# Learned estimates of DFT results (not first-principles results)

At the ML-DFT (r2SCAN) level, AuCo4Nb (No. 88) shows an ωp of 3.16 eV.

At the ML-DFT (r2SCAN) level, Cu3Ni2Sn3Ti4 (No. 225) shows an ωp of 1.89 eV.

According to ML-DFT (r2SCAN), Al2Pd2Y (No. 139) has an ωp of 5.97 eV.

At the ML-DFT (r2SCAN) level, IrTi2Zn (No. 123) shows an ωp of 3.94 eV.